Predictions of a model fitted to DFT for possibly hypothetical materials (not calculations):

Ba2GeAs4 in I-42d, barium vacancy, optimal growth conditions for forming the defect by ML-r2SCAN+rVV10 with HSE06 band edges (remark: further charges may be stable) → formation energy E_f of the defect with charge +2 for a Fermi level at the top of the valence band 2.01 eV
CdMg4Te5 in R3m, tellurium antisite on the magnesium site, optimal growth conditions for forming the defect by ML-r2SCAN+rVV10 with HSE06 band edges (remark: further charges may be stable) → formation energy E_f of the defect with charge +2 for a Fermi level at the top of the valence band 0.69 eV
dirubidium telluride in Fm-3m, nitrogen-for-tellurium substitution, optimal growth conditions for forming the defect by ML-r2SCAN+rVV10 with HSE06 band edges (remark: further charges may be stable) → formation energy E_f of the defect with charge +2 for a Fermi level at the top of the valence band 1.48 eV
SrLi4P2 in R-3m, vanadium-for-lithium substitution, optimal growth conditions for forming the defect by ML-r2SCAN with HSE06 band edges (remark: further charges may be stable) → formation energy E_f of the defect with charge +2 for a Fermi level at the top of the valence band -0.34 eV